compound; symmetry; system; functional; remark; result
AgRu7In8Te16; #82; -; ML-HSEsol; -; estimated band gap 0.00 eV
fcc Pt; -; Ga as a dilute alloying solute; ML-DFT-r2SCAN; -; heat of solution from its element -1.84 eV
amorphous Si-Al-O-N (cation ratio Si:Al = 87:13, N/(N+O) = 0.09); -; -; ML-DFT-r2SCAN; a learned potential made the glass; static dielectric constant 4.48
amorphous AlGaSnOx (Al:Ga:Sn = 58:32:10); -; -; ML-r²SCAN+rVV10; a learned potential made the glass; Young's modulus 145 GPa
Ca4Co3In16; #123; (101)-oriented surface; ML-DFT-r2SCAN; -; surface energy 0.82 J/m²
amorphous MgSiAlOx (Mg:Si:Al = 44:32:24); -; -; ML-DFT-HSE06; a learned potential made the glass; estimated gap with tail states 5.23 eV
V2Ga5 on InGaP2(110); -; -; ML-DFT-r2SCAN; -; interface energy 0.96 J/m²
MgO; #225; nitrogen incorporated on the oxygen sublattice; ML-DFT-r2SCAN; further charges may be stable; transition level above valence band (+1/0) 1.15 eV